formula; symmetry; theory; remark; ω_max(Γ) [cm-1]
Mg2ZnHfTe5; Cmc21; ML-r2SCAN; without LO-TO splitting; 263
Mg4Zn4TeS7; F-43m; ML-r²SCAN+rVV10; without LO-TO splitting; 371
Na2Zn4W4ZrO16F6; C2/m; ML-r²SCANh; without LO-TO splitting; 964
ZnAlBSe3S; P1; ML-r²SCAN+rVV10; without LO-TO splitting; 635
SnGeO3; R-3; ML-r²SCAN+rVV10; without LO-TO splitting; 729
CaPB3O7; P21; ML-r²SCAN+U; without LO-TO splitting; 1464
Ba3Ti2Te5S; Pbcm; ML-r2SCAN; without LO-TO splitting; 355
Sr2SiCeO6; R-3; ML-HSE06; without LO-TO splitting; 820
Sr8Cl9O2F3; P21/m; ML-r2SCAN; without LO-TO splitting; 479
Ra2ZrHfO6; Fm-3m; ML-r2SCAN; without LO-TO splitting; 755
LiZrHO3; P21/c; ML-r2SCAN; without LO-TO splitting; 3230
BiFeO3 (bismuth iron oxide); R3c; ML-HSE06; without LO-TO splitting; 683
CaZn3O4; Cmmm; ML-r2SCAN; without LO-TO splitting; 541
Ca2SnO4 (dicalcium stannate); Imma; ML-r2SCAN; without LO-TO splitting; 626
TbDyCuGe4O12; I4/mmm; ML-r2SCAN; without LO-TO splitting; 882
Ca3La3(BO3)5; P63mc; ML-r2SCAN; without LO-TO splitting; 1327
La2Mg2Te5; R-3m; ML-r²SCAN+rVV10; without LO-TO splitting; 240
Dy2Al6SnGe9C6; P1; ML-r2SCAN; without LO-TO splitting; 838
Sr2TeMoO6; P-31m; ML-r²SCAN+U; without LO-TO splitting; 731
SrB2S4; Cccm; ML-r²SCAN+rVV10; without LO-TO splitting; 782
NaScZr15O32; Pmm2; ML-B3LYP; without LO-TO splitting; 769
BeC6N2H4SCl; Ima2; ML-r²SCAN+rVV10; without LO-TO splitting; 3300
ordered Cs1.5Rb0.5Cr3Br2F6; P-1; ML-r²SCAN+U; without LO-TO splitting; 531
YbCu3Sn2Pt9; P2/m; ML-r2SCAN; without LO-TO splitting; 232